{"formula": "orthorhombic Pd2OI2", "sg": "Cmc21", "case": "palladium antisite on the iodine site", "xc": "ML-r2SCAN with HSE06 band edges", "remark": "further charges may be stable", "acceptor ionization energy (0/−1) [eV]": 0.95}
{"formula": "Ag3F7Hf", "sg": "#8", "case": "substitutional iron impurity at the hafnium site (FeHf)", "xc": "ML-r2SCAN with HSE06 band edges", "remark": "further charges may be stable", "acceptor ionization energy (0/−1) [eV]": 1.80}
{"formula": "ZnS", "sg": "P63mc", "case": "Li on Zn's site", "xc": "ML-DD-RSH-CAM", "remark": "further charges may be stable", "acceptor ionization energy (0/−1) [eV]": 0.57}
{"formula": "Rb2Ni3S4", "sg": "P63/mmc", "case": "N on S's site", "xc": "ML-r2SCAN+rVV10 with HSE06 band edges", "remark": "further charges may be stable", "acceptor ionization energy (0/−1) [eV]": 1.52}
{"formula": "sanbornite (BaO5Si2)", "case": "substitutional potassium impurity at the barium site (KBa)", "xc": "ML-DD-RSH-CAM", "remark": "further charges may be stable", "acceptor ionization energy (0/−1) [eV]": 2.69}
{"formula": "S3SeW2", "sg": "#6", "case": "substitutional fluorine impurity at the sulfur site (FS)", "xc": "ML-r2SCAN+rVV10 with HSE06 band edges", "remark": "further charges may be stable", "acceptor ionization energy (0/−1) [eV]": 1.32}
{"formula": "Y2O3", "sg": "P-3m1", "case": "Mg on Y's site", "xc": "ML-HSE06", "remark": "further charges may be stable", "acceptor ionization energy (0/−1) [eV]": 0.67}
{"formula": "B2CsO6Ta", "sg": "#31", "case": "substitutional tungsten impurity at the tantalum site (WTa)", "xc": "ML-r2SCAN with HSE06 band edges", "remark": "further charges may be stable", "acceptor ionization energy (0/−1) [eV]": 4.30}
{"formula": "F4I3O7Y", "sg": "#166", "case": "vacancy on the fluorine sublattice (VF)", "xc": "ML-HSE06", "remark": "further charges may be stable", "acceptor ionization energy (0/−1) [eV]": 3.37}
{"formula": "SeTe", "sg": "#1", "case": "substitutional chlorine impurity at the selenium site (ClSe)", "xc": "ML-HSE06", "remark": "further charges may be stable", "acceptor ionization energy (0/−1) [eV]": 0.81}
{"formula": "monoclinic CaGa2O4", "case": "substitutional lithium impurity at the calcium site (LiCa)", "xc": "ML-HSE06", "remark": "further charges may be stable", "acceptor ionization energy (0/−1) [eV]": 1.07}
{"formula": "Ca2MgO3", "sg": "#44", "case": "substitutional lithium impurity at the calcium site (LiCa)", "xc": "ML-r2SCAN with HSE06 band edges", "remark": "further charges may be stable", "acceptor ionization energy (0/−1) [eV]": 1.00}
{"formula": "stannite Ag2CdS4Sn", "case": "substitutional chlorine impurity at the sulfur site (ClS)", "xc": "ML-HSE06", "remark": "further charges may be stable", "acceptor ionization energy (0/−1) [eV]": 1.31}
{"formula": "O7Si2Y2", "sg": "#11", "case": "substitutional nitrogen impurity at the oxygen site (NO)", "xc": "ML-HSE06", "remark": "further charges may be stable", "acceptor ionization energy (0/−1) [eV]": 2.55}
{"formula": "Bi2Nb2O9Sr", "sg": "#36", "case": "substitutional lithium impurity at the strontium site (LiSr)", "xc": "ML-DD-RSH-CAM", "remark": "further charges may be stable", "acceptor ionization energy (0/−1) [eV]": 1.35}
{"formula": "BiBrO2Sr", "sg": "#63", "case": "substitutional nitrogen impurity at the oxygen site (NO)", "xc": "ML-r2SCAN with HSE06 band edges", "remark": "further charges may be stable", "acceptor ionization energy (0/−1) [eV]": 1.55}
{"formula": "ScPdSb", "sg": "F-43m", "case": "Te on Sb's site", "xc": "ML-r2SCAN with HSE06 band edges", "remark": "further charges may be stable", "acceptor ionization energy (0/−1) [eV]": 0.58}
{"formula": "gittinsite (CaO7Si2Zr)", "case": "substitutional nitrogen impurity at the oxygen site (NO)", "xc": "ML-HSE06", "remark": "further charges may be stable", "acceptor ionization energy (0/−1) [eV]": 2.47}
{"formula": "P6S18Zn4", "sg": "#12", "case": "substitutional nitrogen impurity at the sulfur site (NS)", "xc": "ML-HSE06", "remark": "further charges may be stable", "acceptor ionization energy (0/−1) [eV]": 0.70}
{"formula": "Mg2Mo3O8", "sg": "#186", "case": "substitutional iron impurity at the magnesium site (FeMg)", "xc": "ML-r2SCAN with HSE06 band edges", "remark": "further charges may be stable", "acceptor ionization energy (0/−1) [eV]": 2.67}
{"formula": "CaGeO3", "sg": "#62", "case": "substitutional lithium impurity at the calcium site (LiCa)", "xc": "ML-r2SCAN with HSE06 band edges", "remark": "further charges may be stable", "acceptor ionization energy (0/−1) [eV]": 0.96}
{"formula": "BaF2O2", "sg": "#141", "case": "substitutional strontium impurity at the barium site (SrBa)", "xc": "ML-HSE06", "remark": "further charges may be stable", "acceptor ionization energy (0/−1) [eV]": 4.34}
{"formula": "Cu3Ga3Se2Te4", "sg": "#5", "case": "substitutional niobium impurity at the tellurium site (NbTe)", "xc": "ML-DD-RSH-CAM", "remark": "further charges may be stable", "acceptor ionization energy (0/−1) [eV]": 0.70}
{"formula": "BiGaTe2", "sg": "#160", "case": "tellurium-on-gallium antisite (TeGa)", "xc": "ML-HSE06", "remark": "further charges may be stable", "acceptor ionization energy (0/−1) [eV]": 0.24}
{"formula": "AlCuS2", "sg": "#115", "case": "vacancy on the copper sublattice (VCu)", "xc": "ML-HSE06", "remark": "further charges may be stable", "acceptor ionization energy (0/−1) [eV]": 0.16}
{"formula": "MoN2", "sg": "#227", "case": "substitutional vanadium impurity at the molybdenum site", "xc": "ML-r2SCAN with HSE06 band edges", "remark": "further charges may be stable", "acceptor ionization energy (0/−1) [eV]": 0.37}
{"formula": "SbScSe3", "sg": "#160", "case": "substitutional tin impurity at the antimony site (SnSb)", "xc": "ML-r2SCAN+rVV10 with HSE06 band edges", "remark": "further charges may be stable", "acceptor ionization energy (0/−1) [eV]": 0.00}
{"formula": "Cu(C4H4N2)(OCN)", "sg": "P21", "case": "N vacancy", "xc": "ML-HSE06", "remark": "further charges may be stable", "acceptor ionization energy (0/−1) [eV]": 1.08}
{"formula": "Ba2GaNbO6", "sg": "#225", "case": "substitutional vanadium impurity at the niobium site", "xc": "ML-r2SCAN with HSE06 band edges", "remark": "further charges may be stable", "acceptor ionization energy (0/−1) [eV]": 2.72}
{"formula": "LuNbO4", "sg": "#13", "case": "substitutional cobalt impurity at the niobium site (CoNb)", "xc": "ML-r2SCAN with HSE06 band edges", "remark": "further charges may be stable", "acceptor ionization energy (0/−1) [eV]": 1.55}
{"formula": "Mg2Cd3TeS4", "sg": "I-4m2", "case": "N on Te's site", "xc": "ML-r2SCAN+rVV10 with HSE06 band edges", "remark": "further charges may be stable", "acceptor ionization energy (0/−1) [eV]": 0.30}
{"formula": "MgO4S", "sg": "#63", "case": "substitutional molybdenum impurity at the magnesium site (MoMg)", "xc": "ML-r2SCAN with HSE06 band edges", "remark": "further charges may be stable", "acceptor ionization energy (0/−1) [eV]": 6.51}